Neural-network predictions for known or invented materials:

Compound	Symmetry	System	Method	Remark	Result
β-Al0.75In0.5Ga0.75O3/β-Al0.25In0.25Ga1.5O3 heterojunction, coherently strained to (010)-oriented β-Al1.25Ga0.75O3	-	-	an ML model of a dielectric-dependent hybrid + SOC	this method failed a lab check	hole barrier from the first layer into the second 0.1 eV
LaPtAl2Ga	Imm2	-	ML-r²SCAN	-	energy of formation -0.9 eV per atom
BeS4Sn3	C2/m	-	ML-r²SCAN	-	electronic permittivity by r2SCAN 11
Ta	Fm-3m	Ag in dilute solid solution	ML-r²SCAN	-	heat of solution from its element 1.0 eV
Fm-3m LaMg3(100) on Fm-3m NaF(100)	-	-	ML-r2SCAN+rVV10 with HSE06 band edges	this method failed a lab check	electron barrier 1.6 eV
Ga8SbAs7	F-43m	Mg on Ga's site	ML-HSE	further charges may be stable	transition level above valence band (0/-1) 0.0 eV
C2GaTi2	Cmcm	-	ML-r²SCAN	-	energy of formation -0.7 eV per atom
W(110) on ReB2(10−10) (rhenium diboride structure)	-	-	ML-r2SCAN+rVV10	this method failed a lab check	work of separation 5.8 J/m²
Ir(111) on YB2(10−11) (aluminium diboride structure)	-	-	ML-r2SCAN+rVV10	this method failed a lab check	work of separation 4.0 J/m²
1L PtS2 contacted by Zn(10-10)	-	-	ML-r2SCAN+rVV10 with HSE06 band edges	this method failed a lab check	electron barrier 0.8 eV
CaHg2CdF8	I-4m2	(001) surface	ML-r²SCAN	-	surface energy 0.5 J/m²
Fr2UO2Cl4·2H2O	P-1	-	ML-r²SCAN	without LO-TO splitting	top optical phonon 3669 cm⁻¹
Si18Ti7	P6/mmm	-	ML-r²SCAN	-	shear modulus 108 GPa
F2O4Pb2Te	C2/c	-	ML-r²SCAN	without LO-TO splitting	top optical phonon 758 cm⁻¹
NASICON-type As3Hf2NaO12	-	Cr at the As position	ML-HSE	further charges may be stable	transition level above valence band (0/-1) 3.2 eV
1L h-BN contacted by Co(10-10)	-	-	ML-r2SCAN+rVV10 with HSE06 band edges	this method failed a lab check	electron barrier 2.4 eV
monolayer antimonene on IrO2(110)	-	-	ML-r2SCAN+rVV10	-	unrelaxed work of separation 2.4 J/m²
Ni2GeO4	Pnma	-	ML-r²SCAN	-	electronic permittivity by r2SCAN 4.1
InGaAs2(001)/Ta2Si interface	-	-	ML-r2SCAN with HSE06 band edges	this method failed a lab check	electron barrier -0.1 eV
cubic FeSi(100)/tetragonal BaHBr(101) heterojunction, fit 4	-	-	ML-r2SCAN+rVV10 with HSE06 band edges	-	valence offset (film less substrate) 1.8 eV
Sc4Te9Y2	P-3c1	I at the Te position	ML-HSE	further charges may be stable	transition level above valence band (+1/0) 1.2 eV
Cs3InGa8	I-4m2	-	ML-r²SCAN	-	hole mass 0.24 m_e
C20H22Ag2F12O4S4	P-1	-	ML-r2SCAN+rVV10	-	hole mass 8 m_e
As3La3MoP2	Cc	-	ML-r2SCAN+D4	-	bulk modulus 79 GPa
TiO2-terminated BaTiO3(001) (cubic perovskite structure) with a Ni(111) overlayer	-	-	ML-r2SCAN+rVV10 with HSE06 band edges	-	electron barrier 0.1 eV
Ca4Sb3Se	Cmmm	-	ML-GGA-PBEsol	-	bulk modulus 43 GPa
In0.3125Al0.6875N/Al0.0625Ga0.9375N heterojunction, coherently strained to (0001)-oriented GaN	-	-	ML-HSE06 + SOC	this method failed a lab check	electron barrier from the first layer into the second 0.3 eV
Mg6ZnO8	Fm-3m	-	ML-r2SCAN+U and HSE06	-	static permittivity 9
1L HfS2 contacted by CoSi2(111)	-	-	ML-r2SCAN+rVV10 with HSE06 band edges	this method failed a lab check	electron barrier 0.4 eV
Bi3I3S2Se	P21/m	temperature: 300	ML-r2SCAN+rVV10	-	mean lattice thermal conductivity with one isotope of each element at 300 K by the Boltzmann equation in r2SCAN 0.7 W/(m K)
CaPt2S7	I4/mmm	-	ML-r2SCAN+rVV10	-	energy of formation -0.5 eV per atom